At the ML-r2SCAN level, S in Cu at 700 K shows a free energy of segregation to grain boundaries of -0.96 eV.

According to ML-r2SCAN, Cu alloyed with Mg (T = 600 K) has a free energy of segregation to grain boundaries of -0.46 eV.